Machine-learning estimates, not calculations

At the estimated HSE06 level, a N interstitial neighboring Ge on a lattice site in diamond (C) (remark: shallow levels aren't counted) shows a (0/1-) defect level above the top of the valence band of 3.16 eV. At the ML-predicted HSE06 level, a missing O atom neighboring Y replacing Zn in zinc oxide ZnO shows a binding energy Eb (isolated defects minus complex) for neutral pair from neutral constituents of -0.09 eV. At the ML-predicted HSE06 level, O replacing N neighboring Ba replacing Ga in gallium nitride GaN shows a binding energy Eb (isolated defects minus complex) for Ba(Ga)¹⁻ + O(N)¹⁺ ⇌ (Ba(Ga)–O(N))⁰ of 1.37 eV. According to ML-predicted HSE06, C on Al's site next to interstitial Fe in wurtzite AlN (P63mc) has a binding energy Eb (isolated defects minus complex) for C(Al)³⁻ + Fe(i)⁰ ⇌ (C(Al)–Fe(i))³⁻ of 2.94 eV. According to ML-predicted r²SCAN, interstitial K (K(i)) diffusion in cuprite Cu2O (q = +1) has a migration barrier of 0.25 eV. At the surrogate HSE06 level, P replacing C neighboring N replacing Si in 4H-SiC shows a binding energy Eb (isolated defects minus complex) for N(Si)¹⁻ + P(C)¹⁺ ⇌ (N(Si)–P(C))⁰ of 2.16 eV. At the ML-predicted HSE06 level, a H interstitial neighboring Mn replacing Hf in monoclinic HfO2 shows a binding energy Eb (isolated defects minus complex) for Mn(Hf)³⁻ + H(i)¹⁻ ⇌ (Mn(Hf)–H(i))⁴⁻ of -0.45 eV. At the surrogate HSE06 level, a K interstitial neighboring Re replacing Si in α-quartz SiO2 shows a binding energy Eb (isolated defects minus complex) for Re(Si)¹⁻ + K(i)¹⁻ ⇌ (Re(Si)–K(i))²⁻ of 0.61 eV. According to ML-estimated HSE06, a F interstitial neighboring Y replacing Ce in cubic CeO2 has a binding energy Eb (isolated defects minus complex) for Y(Ce)⁰ + F(i)⁰ ⇌ (Y(Ce)–F(i))⁰ of 1.02 eV. According to ML-HSE06, Si replacing B neighboring Mg replacing B in cubic BAs (F-43m) has a binding energy Eb (isolated defects minus complex) for neutral pair from neutral constituents of 2.22 eV. According to estimated HSE06, Hf replacing Al neighboring B replacing La in rhombohedral LaAlO3 (R-3c) (remark: shallow levels aren't counted) has a (3+/2+) defect level above the top of the valence band of 0.18 eV. According to estimated HSE06, B on Y's site next to interstitial Ni in cubic Y2O3 (Ia-3) has a binding energy Eb (isolated defects minus complex) for B(Y)²⁻ + Ni(i)⁰ ⇌ (B(Y)–Ni(i))²⁻ of 1.65 eV.